Calculated results with some random noise added

According to approximate HSE06, the Sc_Ga-Si_Ga complex in wurtzite GaN has a binding energy (positive if they attract) (between neutral defects) of -0.37 eV.
At the approximate HSE06 level, the Hf_In-Mo_In complex in bixbyite In2O3 (remark: Hf_In–Mo_In(+4) may not be converged) shows a binding energy with the Fermi level at the host's own trapped hole's level of -0.8 eV.
According to approximate HSE06, a nearest-neighbor pair of Ta replacing a Hf atom and Mg replacing a Hf atom in polar orthorhombic HfO2 (remark: some electrons of Mg_Hf–Ta_Hf(-5) may be the host's own; Mg_Hf–Ta_Hf(-5) may not be converged) has a transition level below conduction band (-2/-5) of 0.75 eV.
At the approximate HSE06 level, the V_Sb defect directly beside Ga on the Sb sublattice in zinc-blende GaSb (F-43m) (remark: Ga_Sb–v_Sb(-3) can rearrange into a lower defect; the host may rearrange around Ga_Sb–v_Sb(-3); Ga_Sb–v_Sb can rearrange into a lower defect) shows a -1/-3 charge-state transition energy above the VBM of 0.84 eV.